Estimated by a model fitted to DFT

monoclinic HfO2, extra, interstitial Co atom beside W substituting for Hf; ML-estimated HSE06; binding energy of the complex formed via W_Hf(+2) + Co_i(+2) → W_Hf–Co_i(+4) -0.83 eV
4H-SiC, Ga on Si's site next to Mg on C's site; surrogate HSE06; association energy for Ga_Si(0) + Mg_C(+2) → Ga_Si–Mg_C(+2) 1.91 eV
rock-salt MgO, Ti occupying one Mg site immediately neighbouring the O interstitial; ML-estimated HSE06 (remark: shallow levels aren't counted); energy of the -1/-2 transition above the valence band top 6.06 eV
wurtzite GaN in P63mc, complex of an interstitial Na atom and Sc at a site normally held by Ga at nearest-neighbour separation; ML-HSE06; neutral binding energy 0.11 eV
rutile GeO2, nearest-neighbor pair of a Cr atom at an interstitial site and Al at a Ge site; ML-estimated HSE06; pair binding energy (Al_Ge(-1) + Cr_i(+2) → Al_Ge–Cr_i(+1)) 1.15 eV
quartz (SiO2) in P3221, C_O substitutional defect and the Li_Si substitutional defect on neighbouring sites; ML-HSE06 (remark: shallow levels aren't counted); ε(-3/-5) above the valence band maximum 7.42 eV
θ-Al2O3 in C2/m, Ca on Al's site next to Ga on Al's site; estimated HSE06; binding energy (positive if they attract) (Ca_Al(0) + Ga_Al(0) → Ca_Al–Ga_Al(0)) 0.03 eV
c-In2O3, V_In-Be_i complex; ML-estimated HSE06; binding energy (positive if they attract) (Fermi level at the host's own trapped hole's level) 0.32 eV
w-AlN, Mn atom occupying an Al site next to an extra, interstitial H atom; surrogate HSE06; defect-pair binding energy for Mn_Al(+1) + H_i(+1) → Mn_Al–H_i(+2) -0.3 eV
rutile SnO2, Sn-site Mn with an adjacent Sn vacancy in charge state -1; estimated r2SCAN; activation energy for migration 3.34 eV
wurtzite ZnO, K at a Zn site paired with a S_O substitution; surrogate HSE06 (remark: shallow levels aren't counted); position of the +1/-1 level above the VBM 0.96 eV
HfZrO4 in Pc, copper interstitial beside a zirconium atom occupying an oxygen site, an ordered alloy; ML-predicted HSE06 (remark: shallow levels aren't counted); +3/+2 transition level relative to the CBM (downward) 2.13 eV
2H-MoS2 in P63/mmc, complex of Nb on the Mo site and interstitial Be; surrogate HSE06 (remark: shallow levels aren't counted); transition level above valence band (+1/0) 1.37 eV
β-Si3N4, Ga on N's site next to interstitial Be; ML-predicted HSE06; binding energy at E_F = mid-gap 1.51 eV
cubic BN, F on N's site next to Ge on B's site; ML-estimated HSE06; pair binding energy at total charge -1 4.21 eV
zinc-blende SiGe, nearest-neighbor pair of interstitial Be and a Sb_Si substitution, an ordered alloy; ML-estimated HSE06; binding energy of the +1 complex 0.22 eV
InGaZnO4 in P2/m, interstitial Re carrying total charge +2, ordered crystalline; surrogate r2SCAN; migration energy 1.06 eV
2H-WS2 in P63/mmc, substitutional B on the W site paired with one Br atom in place of a host S atom at nearest-neighbour distance; estimated HSE06; binding energy (positive if they attract) (B_W(-1) + Br_S(+1) → B_W–Br_S(0)) 0.92 eV
C in Fd-3m, -2 state of vacancy-assisted O on C sites (with V_C), diamond-cubic; ML-estimated r2SCAN; migration barrier 6.03 eV
zircon (ZrSiO4), B at a site normally held by Zr immediately neighbouring the Si_Zr substitutional defect; estimated HSE06; binding energy when E_F lies at the valence band's top 0.53 eV
monoclinic ZrO2, F_O-O_i pair; ML-predicted HSE06; pair binding energy at total charge +1 0.06 eV
GaP in F-43m, C migration by the vacancy mechanism, zinc-blende, on Ga's site, paired with a vacancy of Ga, charge -2; ML-predicted HSE06; activation energy for migration 2.77 eV
bixbyite Sc2O3, Se at a site normally held by O and Se occupying one O site on neighbouring sites; ML-HSE06; defect-pair binding energy for Se_O(-1) + Se_O(0) → Se_O–Se_O(-1) 0.45 eV
tetragonal SrTiO3, complex of an extra Li atom between lattice sites and an extra N atom between lattice sites at nearest-neighbour separation; ML-HSE06 (remark: shallow levels aren't counted); transition level above valence band (+3/+2) 1.38 eV
zinc-blende InP in F-43m, Ba substituting for In next to substitutional Si on the In sublattice; ML-predicted HSE06; binding energy with the Fermi level at the conduction band's bottom 0.62 eV
cubic Y2O3 in Ia-3, Sn substituting for Y beside substitutional Be on the Y sublattice; ML-estimated HSE06 (remark: shallow levels aren't counted); ε(+2/+1) above the valence band maximum 0.89 eV
anatase TiO2, Li substituting for Ti paired with an extra, interstitial H atom; ML-predicted HSE06; fixed-charge binding energy for Li_Ti(-3) + H_i(+1) → Li_Ti–H_i(-2) 0.62 eV
AlAs in F-43m, Se migration by the vacancy mechanism, zinc-blende, on As's site, paired with a vacancy of As, charge 0; estimated HSE06; hopping barrier for long-range diffusion 2.7 eV
zinc-blende ZnTe, mobile interstitial Sb in the -1 charge state; ML-predicted r2SCAN; energy barrier for diffusion (excluding formation) 0.71 eV
A-La2O3, missing O atom next to a Li interstitial; surrogate HSE06 (remark: shallow levels aren't counted); thermodynamic charge transition level (+2/+1) from the valence band 3.7 eV
β-Ga2O3, As(Ga) diffusing via V(Ga) carrying total charge -3; estimated r2SCAN; kinetic barrier to long-range diffusion 2.77 eV